formula, functional, remark, metal gate effective work function [eV]
Ba3Re/a-HfO2, ML-r²SCAN, a learned potential made the glass; this method failed a lab check, 3.2
largely disordered AlBe on amorphous Al2O3, ML-r²SCAN, a learned potential made the glass; this method failed a lab check, 3.7
"largely disordered BaCr/a-Al2O3, with 2 O/nm² at the interface", ML-r²SCAN, a learned potential made the glass; this method failed a lab check, 3.1
TlNb on amorphous Al2O3 with 7 O/nm² between them, ML-r²SCAN, a learned potential made the glass; this method failed a lab check, 4.9
crystalline TaVN2 on amorphous Al2O3 with 4.5 O/nm² between them, ML-r²SCAN, a learned potential made the glass; this method failed a lab check, 5.1
crystalline BaN/a-HfSiO4, ML-r²SCAN, a learned potential made the glass; this method failed a lab check, 3.7
"MoRu/a-ZrO2, with 2 O/nm² at the interface", ML-r²SCAN, a learned potential made the glass; this method failed a lab check, 4.3
crystalline Pt3Al on amorphous ZrO2 with 4.5 O/nm² between them, ML-r²SCAN, a learned potential made the glass; this method failed a lab check, 5.4